Estimated by a model fitted to DFT

Cd(0001) on BeO(10−10) (wurtzite structure)
functional: ML-predicted r2SCAN+rVV10
remark: this method failed a lab check: a work of adhesion's change between two substrates
work of separation: 0.39 J m-2

B2 LiTl(100)/rhombohedral KNdTe2(10-11)
functional: ML-predicted r2SCAN+rVV10
remark: this method failed a lab check: work of separation
work of separation: 0.49 J m-2

tetragonal CuAu(101)/cubic KBr(100)
functional: ML-predicted r2SCAN+rVV10
remark: this method failed a lab check: work of separation
work of separation: 0.45 J m-2

Fm-3m Ni(110) on Pm-3n V3Sb(110)
functional: ML-predicted r2SCAN+rVV10
work of separation: 5.39 J m-2

α-V3S(101)/B2 PrCd(111)
functional: ML-predicted r2SCAN+rVV10
work of separation: 2.53 J m-2

trigonal SiTe2(01-11)/orthorhombic Rb2S3(010)
functional: ML-predicted r2SCAN+rVV10
remark: this method failed a lab check: work of separation
work of separation: 0.32 J m-2

Fm-3m Th(100) on Cmcm TaB(010)
functional: ML-predicted r2SCAN+rVV10
work of separation: 3.79 J m-2

fcc Cu(100)/cubic AcH2(110)
functional: ML-predicted r2SCAN+rVV10
work of separation: 1.56 J m-2

Fd-3m ZrMo2(110) on P-3m1 TiSe2(0001)
functional: ML-predicted r2SCAN+rVV10
work of separation: 2.43 J m-2

tetragonal Ba2SnO4(001)/cubic LiCl(100)
functional: ML-predicted r2SCAN+rVV10
work of separation: 0.35 J m-2

tetragonal Ti4O5(001)/cubic RuAl(110)
functional: ML-predicted r2SCAN+rVV10
work of separation: 3.35 J m-2

rhombohedral Bi(0001)/cubic AlAs(111)B
functional: ML-predicted r2SCAN+rVV10
remark: this method failed a lab check: work of separation
work of separation: 0.61 J m-2

hexagonal Ru(0001)/cubic Si(110)
functional: ML-predicted r2SCAN+rVV10
remark: this method failed a lab check: work of separation
work of separation: 4.27 J m-2

rhombohedral BaGeF6(01-12)/cubic C(100)
functional: ML-predicted r2SCAN+rVV10
work of separation: 0.74 J m-2

P-3m1 Ag2F(10-10) on Pm-3m SrHg(100)
functional: ML-predicted r2SCAN+rVV10
work of separation: 3.27 J m-2

CoAl(110) deposited on MoO3(100)
functional: ML-predicted r2SCAN+rVV10
remark: this method failed a lab check: a work of adhesion's change between two substrates
work of separation: 1.54 J m-2

orthorhombic Y3Ge4(001)/TaN(10-10) (P-62m)
functional: ML-predicted r2SCAN+rVV10
work of separation: 3.98 J m-2

orthorhombic IrSi(101)/D0a Cu3Al(001)
functional: ML-predicted r2SCAN+rVV10
work of separation: 3.18 J m-2

trigonal Sb2Te(0001)/trigonal NiTe2(0001)
functional: ML-predicted r2SCAN+rVV10
work of separation: 0.38 J m-2

Pm-3m TiRe(110) on Fd-3m LaPt2(100)
functional: ML-predicted r2SCAN+rVV10
work of separation: 3.68 J m-2

cubic HfRu(110)/cubic TbHg(111)
functional: ML-predicted r2SCAN+rVV10
work of separation: 2.99 J m-2

I4/mmm Gd2BiO2(101) on P-3m1 Co2AlSi2(0001)
functional: ML-predicted r2SCAN+rVV10
work of separation: 1.43 J m-2

tetragonal NbTe4(100)/cubic Co2MnSi(110)
functional: ML-predicted r2SCAN+rVV10
work of separation: 1.38 J m-2

cubic BaNbO3(100)/C15 PrPt2(110)
functional: ML-predicted r2SCAN+rVV10
work of separation: 2.09 J m-2